Estimates, from a fitted model

# ML-estimated energy gap [eV]; ML-estimated polycrystalline bulk modulus [GPa]
Cs2Zn6S7 is 3.66 39.9
CdMnSe3 is 1.23 57
InSb0.98Bi0.02 is 0.17 47.2
Ca2Ho2O5 is 5.63 121
Ca2Zn2O2TeSe is 2.57 63
SrCdSe2 is 2.31 47.9
HfSe0.15S1.85 is 1.71 40.3
CuAs0.99P0.01Se2 is 1.31 46.2
Ag0.98Li0.02Br is 2.64 37.9
Mg0.21Zn0.79O is 3.70 135
orthorhombic La0.89Ce0.11P3O9 (C2221) is 7.55 66
CsNb0.96Ta0.04Se2O7 is 4.04 28.0
zinc nitride fluoride (Zn2NF) is 3.28 104
Na3Sb2I2Br11 is 1.81 12.1
K0.9Na0.1PrSiS4 is 3.47 28.1
Sr8Ca(BN2)6 is 3.39 78
Fm-3m Cs0.03Rb0.97F is 10.09 27.6
In3AsTe2.85Pd0.15 is 0.76 31.9
Cs2RhF6 is 2.09 16.9
Mn0.92Mg0.08S2 is 1.94 63
RhCd0.9Fe0.1O3 is 0.86 190
Cd0.6Ca0.4O is 3.25 126
BaLaAgS3 is 2.67 51
Lu4CrGaS9 is 1.72 78
NaGa(CS3)2 is 3.23 16.8
Y2Sc4FeTe10 is 0.29 45.8
orthorhombic ZrHgS3 (Pnma) is 1.71 49.6
Cd0.75In2.1Ag0.02Cu0.18Te4 is 0.91 28.2
Ga0.8Sb1.2Se0.006 is 0.59 51
CoTaO4 is 2.15 199
P21/c Rb2CdGe3S8 is 3.00 21.5
K2Tb3TlSe6 is 2.15 39.6